These calculated values have been blurred a little, so none is exact.

Approximate r2SCAN+rVV10 puts the work of separation for Pnnm NiSb2(010) on I4/mmm NbPd3(001) at about 2.6 J/m².
In approximate r²SCAN, the free energy of segregation to grain boundaries associated with tin in titanium at 600 K is -0.4 eV.
Applied to CdSe0.1875Te0.8125/CdTe on CdTe(001), approximate HSE06+SOC gives the electron barrier from the first layer into the second as 0.11 eV.
Method: approximate r2SCAN with hybrid band edges; property: hole barrier; structure: an amorphous Al2O3/GaP stack (remark: a learned potential made the glass; this method failed its lab check); value: 3.49 eV.
Property: work of separation; system: Pb(111) on Ta2C(01−11) (anti-CdI2 structure); approximate r2SCAN+rVV10 value: 2.0 J/m².
The approximate HSE06 data give the binding energy (positive if they attract) (Fermi level at the valence band's top) for the (Mg_{Ga}–Mn_{Ga}) defect complex in wurtzite GaN as about 1.12 eV.
The approximate r2SCAN (VASP, on a learned potential's structure, cutoff ev: 450, mesh ang: 32) value of the segregation energy per defect for a Σ9(221) grain boundary in Cu with substitutional S at the loose site is -0.8 eV.
Method: approximate r²SCAN; property: segregation energy (from the interior of Ge); structure: an interstitial oxygen impurity at the film-substrate interface of GaAs on Ge(110) (1.46 x 10^14 cm^-2); value: -0.2 eV.
The approximate r2SCAN+rVV10 value of the unrelaxed work of separation for monolayer Bi2Se3 on Cu(100) (remark: the sheet didn't stay whole) is about 1.9 J/m².
What does approximate r²SCAN give for the migration barrier (along [0 0 1]) of migration of the nickel interstitial in GeO2 (P3121, α-quartz, q=+1, unpaired electrons: 1)? about 0.42 eV.
With exchange and correlation described by approximate HSE06+SOC, the electron barrier from the first layer into the second for the interface of AlAsP (75% P) with GaAs, coherently strained to (001)-oriented GaAs is 0.23 eV.
For Sn migration by the interstitial mechanism in YF3 (Pnma, orthorhombic, charge 0), the approximate r²SCAN upper bound on the migration barrier (in all three dimensions) is 1.18 eV.
Next is vacancy-mediated titanium diffusion on the tungsten sublattice in W (Im-3m, bcc), where approximate r²SCAN puts the vacancy formation energy at 4.2 eV.
